These calculated values have been blurred a little, so none is exact

{"formula": "baddeleyite-type hafnium(IV) oxide", "case": "V_O–Ca_Hf complex", "xc": "approximate HSE06 hybrid DFT", "remark": "the host may rearrange around Ca_Hf–v_O(+2); a lower state of Ca_Hf–v_O(+2) may be missing", "(2+/0) level relative to the valence band maximum [eV]": 0.6}
{"formula": "α-Al2O3", "sg": "R-3c", "case": "Zr on Al's site next to interstitial H", "xc": "approximate HSE06 hybrid DFT", "association energy (> 0 is attractive) for neutral defects [eV]": 3.23}
{"formula": "4H-carborundum", "case": "F_i–B_C complex", "xc": "approximate HSE06 hybrid DFT", "association energy (> 0 is attractive) for EF = Ev + Eg/2 [eV]": 0.5}